Machine-learning estimates (not calculations).

When silicon lanthanum titanium aluminum oxide glass (Si$_{0.61}$La$_{0.2}$Ti$_{0.12}$Al$_{0.07}$O$_{1.865}$) is calculated with ML-HSE06 (remark: a learned potential made the glass), the estimated band gap E$_g$ including band-tail states is 4.90 eV.

When Mg$_9$Ni$_6$Ir$_5$Pd in P-3m1 is calculated with ML-r2SCAN, the bare plasma frequency ω$_{pl}$ is 4.25 eV.

When P63/mmc Ti2GaN(0001) on R-3m CdCN2(01-12) is calculated with ML-r2SCAN+rVV10 with HSE06 band edges (remark: this method failed a lab check), the barrier height Φ$_{Bn}$ is 1.46 eV.

We ran ML-r2SCAN+rVV10 on the C$_{16}$H$_{14}$N$_2$O$_3$ (010) surface in P-1 and found that its surface energy per unit area is 0.12 J m⁻².

We ran ML-r2SCAN on a learned potential's paths on oxygen diffusion via vacancies in SrPbW$_2$O$_8$ in I-4 (ion charge: -2, path: the easiest) and found that its migration barrier is 0.71 eV.

We ran an ML model of a learned potential on Te-As-Ge glass (30 at.% As and 17 at.% Ge, balance Te) and found that its density is 5.19 g/cm³.

When the SrNiGaTiN$_2$ (10-1) surface in P2$_1$/m is calculated with ML-PBEsol, the electron work function is 2.94 eV.

We ran ML-r2SCAN and HSE06 on Bi$_2$B$_2$Mo$_3$O$_{15}$ in P2$_1$ and found that its high-frequency dielectric constant is 3.99.

We ran ML-r2SCAN+rVV10 on Pb(111) in contact with W-terminated WC(0001) (tungsten carbide structure) (remark: this method failed a lab check) and found that its ideal work of separation is 2.39 J m⁻².

We ran ML-r2SCAN with HSE06 band edges on the Cu$_{\mathrm{Ga}}$ defect in gallium sesquioxide (Ga$_2$O$_3$) in R-3c (remark: further charges may be stable) and found that its (0/+) CTL above the VBM is 1.12 eV.

We ran ML-r2SCAN+U on CaMn$_2$(VO$_4$)$_2$ in C2/c and found that its electron effective mass m* is 8.7 m0.

When V$_3$MoO$_6$ in P-1 is calculated with ML-PBEsol+U (remark: without LO-TO splitting), the highest Γ-point phonon frequency is 661 cm-1.